interface of Si0.59375Ge0.28125Sn0.125 with SiGe (Ge fraction 0.71875), coherently strained to (001)-oriented Si0.25Ge0.75 by ML-HSE06 + spin-orbit coupling (remark: this method failed a lab check) => valence band lineup (Si0.59375Ge0.28125Sn0.125 measured from Si0.28125Ge0.71875) -0.05 eV
interface of AlGaAs (Al fraction 0.3125) with ZnSSe (Se fraction 0.375), coherently strained to (001)-oriented GaAs by ML-HSE06 + spin-orbit coupling (remark: this method failed a lab check) => valence band lineup (Al0.3125Ga0.6875As measured from ZnS0.625Se0.375) 1.00 eV